Estimated by a model fitted to DFT

When orthorhombic ScGe₂ (021) deposited on cubic LaAlO₃ (110) is calculated with ML-estimated r²SCAN+rVV10 (remark: this method failed a lab check: work of separation), the W_sep is 1.71 J m-2.

We ran ML-estimated r²SCAN+rVV10 on R-3m Bi(01-12) on Fm-3m ZrB12(100) and found that its W_sep is 1.46 J m-2.

We ran ML-estimated r²SCAN+rVV10 on orthorhombic Pd₃S (001) deposited on orthorhombic LaRh (001) and found that its W_sep is 3.08 J m-2.

We ran ML-estimated r²SCAN+rVV10 on cubic Fe (100) deposited on cubic SrTiO₃ (100) (remark: this method failed a lab check: work of separation) and found that its W_sep is 3.09 J m-2.

We ran ML-estimated r²SCAN+rVV10 on tetragonal SrNb₄O₆ (001) deposited on cubic Nb (100) and found that its W_sep is 2.25 J m-2.

We ran ML-estimated r²SCAN+rVV10 on tetragonal Hf₃Si₂ (110) deposited on orthorhombic Sr₂SnS₄ (010) (remark: this method failed a lab check: work of separation) and found that its W_sep is 3.01 J m-2.

When cubic Nb₃Te (110) deposited on hexagonal SrIn₂P₂ (0001) is calculated with ML-estimated r²SCAN+rVV10 (remark: this method failed a lab check: work of separation), the W_sep is 2.98 J m-2.

We ran ML-estimated r²SCAN+rVV10 on trigonal MgBr₂ (0001) deposited on tetragonal Sr₂TiO₄ (001) and found that its W_sep is 0.25 J m-2.